Estimated by a model fitted to DFT

- O₄SiZr [I4₁/amd, tetragonal], La substituting for Zr next to C substituting for O (La_Zr–C_O): ML-hybrid DFT (HSE06) complex binding energy for C_O (q = +2) + La_Zr (q = -1) → (C_O–La_Zr) (q = +1) (energy released on pairing) 1.23 eV
- m-O₂Zr, Ca substituting for Zr next to As substituting for O (Ca_Zr–As_O): surrogate hybrid DFT (HSE06) (remark: shallow levels aren't counted) trap level E_t − E_v (0/+) 2.65 eV
- 3C-CSi, Fe at an interstitial site next to Mg substituting for Si (Feᵢ–Mg_Si): ML-estimated hybrid DFT (HSE06) complex binding energy for Mg_Si (q = 0) + Feᵢ (q = +2) → (Mg_Si–Feᵢ) (q = +2) (energy released on pairing) 2.41 eV
- 2H-Se₂W, P substituting for Se next to Fe substituting for W (P_Se–Fe_W): ML-estimated hybrid DFT (HSE06) (remark: shallow levels aren't counted) trap level E_t − E_v (-/0) 0.32 eV
- HfO₂ [Pca2₁, orthorhombic], Zr substituting for Hf next to Ca substituting for Hf (Zr_Hf–Ca_Hf): ML-hybrid DFT (HSE06) complex binding energy for Ca_Hf (q = 0) + Zr_Hf (q = 0) + h⁺ → (Ca_Hf–Zr_Hf) (q = +1) (energy released on pairing) 0.26 eV
- HfO₄Zr [Pc, monoclinic], C substituting for O next to Be substituting for Hf (C_O–Be_Hf), chemically ordered alloy: ML-estimated hybrid DFT (HSE06) complex binding energy for Fermi level in the middle of the gap (energy released on pairing) 4.09 eV
- hexagonal GaN, O at an interstitial site next to C substituting for N (Oᵢ–C_N): estimated hybrid DFT (HSE06) (remark: shallow levels aren't counted) trap level E_t − E_v (-/0) 1.57 eV
- diamond cubic Si [Fd3̄m, cubic], Cu at an interstitial site next to Pt at a substitutional site (Cuᵢ–Pt_Si): ML-hybrid DFT (HSE06) (remark: shallow levels aren't counted) trap level E_t − E_v (0/+) 0.47 eV
- ZnS [F-43m], F migration by the interstitial mechanism, zinc-blende, charge -1: ML-DFT (r2SCAN) migration barrier 1.2 eV
- β-Ga₂O₃, I–vacancy pair moving on the O sublattice, 3+ charge state: ML-predicted DFT (r2SCAN) migration barrier 2.43 eV
- wurtzite AlN [P63mc], As on N's site next to Li on Al's site: ML-predicted hybrid DFT (HSE06) complex binding energy for As_N (q = +3) + Li_Al (q = +1) → (As_N–Li_Al) (q = +4) (energy released on pairing) 5.48 eV
- CuAu-I ordered As₂GaIn, Cr at an interstitial site next to Cr at an interstitial site (Crᵢ–Crᵢ), chemically ordered alloy: ML-estimated hybrid DFT (HSE06) complex binding energy for Crᵢ (q = +1) + Crᵢ (q = +1) → (Crᵢ–Crᵢ) (q = +2) (energy released on pairing) 0.21 eV
- hexagonal La₂O₃ [P3̄m1, trigonal], Zr substituting for La next to As substituting for La (Zr_La–As_La): ML-predicted hybrid DFT (HSE06) complex binding energy for As_La (q = +2) + Zr_La (q = +1) → (As_La–Zr_La) (q = +3) (energy released on pairing) 0.36 eV
- zinc-blende GaAs [F-43m], Br on As's site next to Ga on As's site: ML-estimated hybrid DFT (HSE06) (remark: shallow levels aren't counted) trap level E_t − E_v (+/2+) 0.01 eV
- c-In₂O₃, Cl at an interstitial site next to N substituting for O (Clᵢ–N_O): ML-hybrid DFT (HSE06) complex binding energy for N_O (q = +2) + Clᵢ (q = +1) → (N_O–Clᵢ) (q = +3) (energy released on pairing) -0.25 eV
- TiN [Fm-3m], Al migration by the vacancy mechanism, rock-salt, on N's site, paired with a vacancy of N: estimated DFT (r2SCAN) migration barrier 3.79 eV
- Si2N2O [Cmc21], Ti migration by the interstitial mechanism, orthorhombic, charge 0: estimated DFT (r2SCAN) migration barrier 0.71 eV
- zinc-blende GaP, Mn interstitial migration, 1+ charge state: ML-predicted DFT (r2SCAN) migration barrier 0.54 eV
- low quartz (O₂Si), Li at an interstitial site next to F at an interstitial site (Liᵢ–Fᵢ): ML-hybrid DFT (HSE06) complex binding energy for Fᵢ (q = 0) + Liᵢ (q = +1) → (Fᵢ–Liᵢ) (q = +1) (energy released on pairing) 0.21 eV
- α-Ge, Na at an interstitial site next to Fe at an interstitial site (Naᵢ–Feᵢ): ML-predicted hybrid DFT (HSE06) complex binding energy for Fermi level at the valence band maximum (energy released on pairing) -0.11 eV
- rhombohedral FOY, Br interstitial migration, 3+ charge state: ML-predicted DFT (r2SCAN) migration barrier 1.82 eV
- wurtzite OZn, vanadium at an interstitial site next to Na substituting for Zn: ML-estimated hybrid DFT (HSE06) (remark: shallow levels aren't counted) trap depth E_c − E_t (+/2+) 0.74 eV
- α-Al₂O₃, H at an interstitial site next to Cd substituting for Al (Hᵢ–Cd_Al): estimated hybrid DFT (HSE06) complex binding energy for Cd_Al (q = -1) + Hᵢ (q = -1) → (Cd_Al–Hᵢ) (q = -2) (energy released on pairing) -0.1 eV
- 2H-S₂W, Te substituting for S next to Fe substituting for W (Te_S–Fe_W): ML-estimated hybrid DFT (HSE06) complex binding energy for Fermi level in the middle of the gap (energy released on pairing) 0.07 eV
- tetragonal GeO₂, Sb substituting for Ge next to In substituting for Ge (Sb_Ge–In_Ge): estimated hybrid DFT (HSE06) complex binding energy for Fermi level at the valence band maximum (energy released on pairing) 0.1 eV
- zinc-blende CdTe, Cr interstitial migration, 1+ charge state: surrogate DFT (r2SCAN) migration barrier 0.5 eV
- ceria (CeO₂) [Fm3̄m, cubic], Ce vacancy next to Al substituting for Ce (V_Ce–Al_Ce): surrogate hybrid DFT (HSE06) complex binding energy for Al_Ce (q = -1) + V_Ce (q = -2) → (Al_Ce–V_Ce) (q = -3) (energy released on pairing) 0.8 eV
- β-N₄Si₃, C at an interstitial site next to Se substituting for N (Cᵢ–Se_N): ML-estimated hybrid DFT (HSE06) complex binding energy for Se_N (q = +1) + Cᵢ (q = +1) → (Se_N–Cᵢ) (q = +2) (energy released on pairing) -0.7 eV
- GaInO₄Zn [P2/m, monoclinic], F at an interstitial site next to Br substituting for O (Fᵢ–Br_O), chemically ordered alloy: estimated hybrid DFT (HSE06) complex binding energy for Fermi level in the middle of the gap (energy released on pairing) 0.83 eV
- diamond (C), Te at a substitutional site next to B at a substitutional site (Te_C–B_C): ML-hybrid DFT (HSE06) complex binding energy for B_C (q = -1) + Te_C (q = +1) → (B_C–Te_C) (q = 0) (energy released on pairing) 1.77 eV
- fluorite CaF₂, Se substituting for F next to In substituting for Ca (Se_F–In_Ca): ML-estimated hybrid DFT (HSE06) complex binding energy for neutral pair from neutral constituents (energy released on pairing) 5.06 eV
- cubic InP [F4̄3m, cubic], Li at an interstitial site next to As substituting for In (Liᵢ–As_In): ML-estimated hybrid DFT (HSE06) complex binding energy for Fermi level in the middle of the gap (energy released on pairing) 0.14 eV